rhombohedral KAl<sub>8</sub>SnBi<sub>2</sub>Sb<sub>7</sub> (space group No. 160)
functional: ML-DFT-r2SCAN
remark: without LO-TO splitting
top optical phonon: 346 cm-1

tetragonal SrAl<sub>2</sub>ThO<sub>6</sub> (space group No. 121)
functional: ML-r2SCAN0
remark: without LO-TO splitting
top optical phonon: 778 cm-1

tetragonal Mn<sub>2</sub>SbO<sub>6</sub> (space group No. 136)
functional: ML-r2SCAN+U
remark: without LO-TO splitting
top optical phonon: 736 cm-1

AgBiO3 (space group R-3)
functional: ML-DFT-HSE06
remark: without LO-TO splitting
top optical phonon: 523 cm-1

monoclinic NiGa<sub>2</sub>Se<sub>4</sub> (space group No. 5)
functional: ML-DFT-r2SCAN
remark: without LO-TO splitting
top optical phonon: 271 cm-1

orthorhombic BaWO<sub>4</sub> (barium tungstate) (space group No. 62)
functional: ML-r2SCAN+U
remark: without LO-TO splitting
top optical phonon: 952 cm-1

monoclinic LaYTmIO<sub>4</sub> (space group No. 8)
functional: ML-r2SCAN+rVV10
remark: without LO-TO splitting
top optical phonon: 572 cm-1

KPa2AgF12 (space group Pc)
functional: ML-DFT-r2SCAN
remark: without LO-TO splitting
top optical phonon: 592 cm-1

orthorhombic Sr<sub>2</sub>La<sub>2</sub>O<sub>5</sub> (space group No. 62)
functional: ML-DFT-r2SCAN
remark: without LO-TO splitting
top optical phonon: 558 cm-1

orthorhombic Sr<sub>3</sub>SnF<sub>2</sub> (space group No. 63)
functional: ML-DFT-r2SCAN
remark: without LO-TO splitting
top optical phonon: 299 cm-1

orthorhombic RbLa<sub>2</sub>CuS<sub>4</sub> (space group No. 63)
functional: ML-r2SCAN+rVV10
remark: without LO-TO splitting
top optical phonon: 316 cm-1

orthorhombic BeAl<sub>3</sub>Sb<sub>3</sub>Se (space group No. 31)
functional: ML-HSEsol
remark: without LO-TO splitting
top optical phonon: 475 cm-1

cubic Hf<sub>5</sub>Zr<sub>2</sub>Nb<sub>3</sub>Rh<sub>30</sub> (space group No. 216)
functional: ML-DFT-r2SCAN
remark: without LO-TO splitting
top optical phonon: 262 cm-1

Li14Mn2O9 (space group P-3)
functional: ML-r2SCAN+U
remark: without LO-TO splitting
top optical phonon: 675 cm-1

cubic Ca<sub>3</sub>BeTe<sub>4</sub> (space group No. 215)
functional: ML-r2SCAN+rVV10
remark: without LO-TO splitting
top optical phonon: 335 cm-1

Ca2Pt(CN)4 (space group P21/c)
functional: ML-DFT-r2SCAN
remark: without LO-TO splitting
top optical phonon: 2231 cm-1

monoclinic Mn<sub>4</sub>PtIBr<sub>11</sub> (space group No. 12)
functional: ML-r2SCAN+U+rVV10
remark: without LO-TO splitting
top optical phonon: 243 cm-1

orthorhombic CaBi<sub>2</sub>S<sub>4</sub> (space group No. 24)
functional: ML-r2SCAN+rVV10
remark: without LO-TO splitting
top optical phonon: 293 cm-1

monoclinic Mn<sub>2</sub>IF<sub>3</sub> (space group No. 7)
functional: ML-r2SCAN+U
remark: without LO-TO splitting
top optical phonon: 394 cm-1

monoclinic Sr<sub>2</sub>(C<sub>2</sub>O<sub>4</sub>)Br<sub>2</sub>·2H<sub>2</sub>O (space group No. 12)
functional: ML-DFT-r2SCAN
remark: without LO-TO splitting
top optical phonon: 3684 cm-1

monoclinic LiGaGe<sub>2</sub>Se<sub>6</sub> (space group No. 9)
functional: ML-HSEsol
remark: without LO-TO splitting
top optical phonon: 350 cm-1

monoclinic Mo<sub>2</sub>(SeTe<sub>4</sub>)<sub>3</sub> (space group No. 15)
functional: ML-r2SCAN+U
remark: without LO-TO splitting
top optical phonon: 235 cm-1

LiSbSe2 (space group Fd-3m)
functional: ML-DFT-r2SCAN
remark: without LO-TO splitting
top optical phonon: 233 cm-1

Ba4TiCu6As8 (space group P-31m)
functional: ML-DFT-r2SCAN
remark: without LO-TO splitting
top optical phonon: 249 cm-1

trigonal EuGd<sub>3</sub>Ti<sub>3</sub>Nb<sub>4</sub>GeO<sub>24</sub> (space group No. 143)
functional: ML-DFT-r2SCAN
remark: without LO-TO splitting
top optical phonon: 860 cm-1

TlAlZrO4 (space group P21/c)
functional: ML-DFT-r2SCAN
remark: without LO-TO splitting
top optical phonon: 877 cm-1

cubic Zr<sub>6</sub>Pt<sub>7</sub>Al<sub>16</sub> (space group No. 225)
functional: ML-DFT-r2SCAN
remark: without LO-TO splitting
top optical phonon: 400 cm-1

rhombohedral Ba<sub>3</sub>MgPdO<sub>6</sub> (space group No. 167)
functional: ML-DFT-r2SCAN
remark: without LO-TO splitting
top optical phonon: 574 cm-1

Ca3CdGe5O14 (space group P321)
functional: ML-DFT-r2SCAN
remark: without LO-TO splitting
top optical phonon: 854 cm-1

monoclinic Pb<sub>4</sub>Zr<sub>3</sub>TiO<sub>12</sub> (PZT 75/25) (space group No. 6)
functional: ML-r2SCANh
remark: without LO-TO splitting
top optical phonon: 782 cm-1

monoclinic Sr<sub>2</sub>IrO<sub>5</sub> (space group No. 10)
functional: ML-DFT-r2SCAN
remark: without LO-TO splitting
top optical phonon: 773 cm-1